Estimated by a model fitted to DFT

We ran ML-predicted HSE06 on B on Si's site next to K on Si's site in silicon (remark: shallow levels aren't counted) and found that its E_C − ε(+1/0) is 0.73 eV. When P on Hf's site next to interstitial Fe in monoclinic HfO2 is calculated with surrogate HSE06 (remark: shallow levels aren't counted), the CBM-referenced depth of ε(+5/+4) is 4.96 eV.